Values estimated by a neural network for materials that may not exist:

Within ML-r2SCAN and r2SCAN+rVV10, RbAsS2 (space group C2/c) is found to have an electronic permittivity of 4.2.
Within ML-r2SCAN+rVV10, glassy Al-Ti-Ta-Hf-O (cation ratio Al:Ti:Ta:Hf = 49:36:11:4) (remark: a learned potential made the glass) is found to have a formation energy of -3.2 eV/atom.
A (0001) slab of Hf2Ir3Si (space group R-3m) was studied in ML-DFT-r2SCAN, where its surface energy equals 2.3 J/m2.
the P-3m1 Tm2O2S(0001)/R-3m GeSb2Te4(0001) interface was studied in ML-r2SCAN+rVV10 with HSE06 band edges (remark: 4f levels left out), where its valence offset (film less substrate) equals -1.2 eV.